Surrogate-model predictions

a film of rutile-type IrO2(100) on tetragonal CuAlS2(101) was studied in ML-predicted r²SCAN+rVV10 (remark: this method failed a lab check: work of separation), where its work of separation equals 1.58 J/m².
Fd-3m LaNi2(100) on I4/mmm Pa(110) was studied in ML-predicted r²SCAN+rVV10, where its work of separation equals 3.52 J/m².
Within ML-predicted r²SCAN+rVV10, a film of hexagonal Ti(0001) on orthorhombic MgB4(100) (remark: this method failed a lab check: work of separation) is found to have a work of separation of 3.52 J/m².
Within ML-predicted r²SCAN+rVV10, a film of rhombohedral Ni3Se2(10-11) on hexagonal MoC(10-11) is found to have a work of separation of 2.31 J/m².
Within ML-predicted r²SCAN+rVV10, a film of α-Ga(001) on orthorhombic Pt3Ge2(100) is found to have a work of separation of 2.72 J/m².
Within ML-predicted r²SCAN+rVV10, a film of trigonal Co2AlSi2(01-11) on orthorhombic BiNbO4(010) (remark: this method failed a lab check: work of separation) is found to have a work of separation of 0.88 J/m².
Pnma TiSi(110) on R-3m HgIn(01-12) was studied in ML-predicted r²SCAN+rVV10, where its work of separation equals 1.55 J/m².
a film of Ru(0001) on MgWO4(−111) was studied in ML-predicted r²SCAN+rVV10 (remark: this method failed a lab check: a work of adhesion's change between two substrates), where its work of separation equals 1.28 J/m².